Note: every value here is a machine-learned estimate of the named method's result; none was calculated or measured. Some random noise has been added.

For the neutral-pair binding energy (positive when the pair is more stable than its separate neutral parts) for Li at an interstitial site and the C_As substitutional defect on neighbouring sites in BAs, the ML-estimated HSE06 value is 1.7 eV.
ML-estimated HSE06 puts the binding energy for interstitial C in the first coordination shell of substitutional In on the Ca site in CaF2 (remark: all defects neutral) at 5.30 eV.
Density functional theory with ML-estimated HSE06 puts the complex binding energy (sum of the two neutral formation energies minus that of the neutral pair) for a pair of adjacent defects in zinc-blende BAs comprising the Cr interstitial and Sb at a site normally held by As at about 0.41 eV.
Within ML-estimated HSE06, the binding energy (separated minus paired, all defects neutral) for W at a site normally held by Sr in the first coordination shell of the H_O substitutional defect in SrTiO3 comes to 1.6 eV.
For the nearest-neighbour configuration of the Ag_Hf substitutional defect and the V_Hf defect in monoclinic HfO2, the binding energy (cost of moving the two defects far apart, all species neutral) at the ML-estimated HSE06 level of theory is 1.0 eV.
For Si2N2O in which a vacant N site has captured an interstitial F atom (remark: all defects neutral), the binding energy at the ML-estimated HSE06 level of theory is 5.14 eV.
The ML-estimated HSE06 data give the pair dissociation energy (energy needed to split the neutral pair into isolated neutral defects) for an extra Cr atom between lattice sites adjacent to a single vanadium interstitial in θ-Al2O3 as about 2.8 eV.
With the ML-estimated HSE06 functional, the defect-defect binding energy for the nearest-neighbour configuration of the N-on-As substitution and substitutional Cl on the As site in zinc-blende GaAs (remark: all defects neutral) works out to 0.59 eV.
